Estimates for ideal, clean interfaces

ML-r2SCAN+rVV10 gives a cubic zinc sulfide (110)/orthorhombic gold(III) oxide (110) junction a work of separation (WoS) of 1.91 J m-2.
ML-r2SCAN+rVV10 predicts that a tetragonal Ta5Ge3(110)/CsCl-type YAg(110) junction has a work of separation (WoS) of 3 J m-2.
ML-r2SCAN+rVV10 predicts that an orthorhombic YGe(001)/hexagonal scandium diboride (10-11) junction has a work of separation (WoS) of 1.97 J m-2.
ML-r2SCAN+rVV10 predicts that Hf(0001) on NiSi(210) (MnP structure) (remark: this method has passed no lab check, and failed one on pairs that react) has an interfacial cleavage energy of 3.84 J m-2.
ML-r2SCAN+rVV10 predicts that an orthorhombic dimolybdenum carbide (010)/monoclinic titanium trisulfide (001) junction (remark: this method failed a lab check: work of separation) has a work of separation (WoS) of 2.16 J m-2.
ML-r2SCAN+rVV10 predicts that a FeSi-type PdGa(100)/orthorhombic LiC(101) junction (remark: this method failed a lab check: work of separation) has a work of separation (WoS) of 0.75 J m-2.
ML-r2SCAN+rVV10 predicts that a rhombohedral calcium cyanamide (01-12)/B3 aluminum antimonide (110) junction has a work of separation (WoS) of 0.54 J m-2.
ML-r2SCAN+rVV10 gives a tetragonal Hf3Ge(110)/tetragonal MnIr(112) junction a work of separation (WoS) of 4.58 J m-2.